# Neural-network predictions for real and hypothetical materials (not first-principles results)

Crystal	Theory	Remark	Static relative permittivity εr
melt-quenched amorphous SrBaGeSiOx (Sr:Ba:Ge:Si = 73:13:9:5)	ML-DFT (r2SCAN)	a learned potential made the glass	13.8
amorphous Al84Ta12W4 oxide	ML-DFT (r2SCAN)	a learned potential made the glass	9.8
melt-quenched amorphous Ge–Te–Se (8 at.% Ge, 19 at.% Te and 73 at.% Se)	ML-DFT (r2SCAN)	a learned potential made the glass	13.1
amorphous Ni76Si24 oxide	ML-DFT (r2SCAN)	a learned potential made the glass	9.5
melt-quenched amorphous SiC (atomic ratio Si:C = 67:33, 2.539 g/cm3)	ML-DFT (r2SCAN)	a learned potential made the glass	16.2
amorphous Si62Zn21Ta17 oxide	ML-DFT (r2SCAN)	a learned potential made the glass	6.60
melt-quenched amorphous Al–Sb–Se (55 at.% Al, 15 at.% Sb and 30 at.% Se)	ML-DFT (r2SCAN)	a learned potential made the glass	13.2
melt-quenched amorphous Si-B-O-N (cation ratio Si:B = 66:34, N/(N+O) = 0.36)	ML-DFT (r2SCAN)	a learned potential made the glass	4.82
melt-quenched amorphous InSiSnAlOx (In:Si:Sn:Al = 69:13:9:9)	ML-DFT (r2SCAN)	a learned potential made the glass	13.8
amorphous Si46Mg40B14 oxide	ML-DFT (r2SCAN)	a learned potential made the glass	6.19
melt-quenched amorphous HfGaOx (Hf:Ga = 61:39)	ML-DFT (r2SCAN)	a learned potential made the glass	16.1
melt-quenched amorphous Ge–Te–Se (18 at.% Ge, 47 at.% Te and 35 at.% Se)	ML-DFT (r2SCAN)	a learned potential made the glass	17.2
melt-quenched amorphous SeS (atomic ratio Se:S = 70:30)	ML-DFT (r2SCAN)	a learned potential made the glass	6.70
melt-quenched amorphous HfAlMgOx (Hf:Al:Mg = 41:36:23)	ML-DFT (r2SCAN)	a learned potential made the glass	13.7
a-Lu–Co–Ta–C (61 at.% Lu, 10 at.% Co, 6 at.% Ta and 23 at.% C, 2.610 g/cm3)	ML-DFT (r2SCAN)	a learned potential made the glass	16.4
melt-quenched amorphous SiGaHfOx (Si:Ga:Hf = 51:31:18)	ML-DFT (r2SCAN)	a learned potential made the glass	7.34